crystal & symmetry & case & theory & remark & result \\
\hline
Ti$_2$FN & R-3m & - & ML-DFT-r2SCAN & - & phonon-limited resistivity at 300 K 65 μΩ cm \\
dipotassium chromate & Fd-3m & - & ML-DFT-PBEsol & - & predicted band gap 2.76 eV \\
Nd$_2$O$_2$Te(102) with a TbHg(110) overlayer & - & - & ML-r²SCAN+rVV10 with HSE06 band edges & this method failed a lab check; 4f levels left out & electron barrier 0.53 eV \\
YPO$_4$(110) on SrTiO$_3$(100) & - & - & ML-r²SCAN+rVV10 with HSE06 band edges & - & valence offset (film less substrate) -1.21 eV \\
RbBi2F7 & Immm & - & ML-DFT-r2SCAN & - & hole mass 1.67 m_e \\
TiN(001) coating on ZnWO$_4$(010) & - & - & ML-r²SCAN+rVV10 with HSE06 band edges & - & electron barrier 0.16 eV \\
distrontium magnesium disilicate & P2$_1$ & - & ML-DFT-r2SCAN & - & shear modulus 46.4 GPa \\
β-Al$_{1.5}$In$_{0.5}$O$_3$/β-Al$_{0.5}$In$_{0.25}$Ga$_{1.25}$O$_3$, coherently strained to (010)-oriented β-Ga$_2$O$_3$ & - & - & an ML model of a dielectric-dependent hybrid + SOC & this method failed a lab check & electron barrier from the first layer into the second -0.58 eV \\
a-As$_{43}$S$_{57}$ & - & - & an ML model of a learned potential & - & density 3.04 g/cm³ \\
GaAs/Al0.375Ga0.625As0.9375P0.0625 on GaP(001) & - & - & ML-HSE06 + SOC & this method failed a lab check & hole barrier from the first layer into the second 0.26 eV \\
Au(111) on Y2SiO5(−111) (X2 oxyorthosilicate structure) & - & - & ML-r²SCAN+rVV10 with HSE06 band edges & - & electron barrier 3.86 eV \\
PdFe$_2$O$_4$ & Imma & - & ML-r²SCAN+U & - & formation energy -1.33 eV per atom \\
Ca$_2$Pt$_2$GaC & Immm & - & ML-DFT-r2SCAN & - & plasma frequency 4.41 eV \\
AgZn/CdS(0001) Schottky junction & - & - & ML-r²SCAN with HSE06 band edges & this method failed a lab check & electron barrier 0.29 eV \\
In$_3$PO$_4$ & P6$_3$ & N dopant on an O site & ML-DD-RSH-CAM & further charges may be stable & transition level above valence band (0/-1) 0.05 eV \\
Cu$_2$PdGa$_6$ & C2/m & - & ML-DFT-r2SCAN & - & formation energy -0.14 eV per atom \\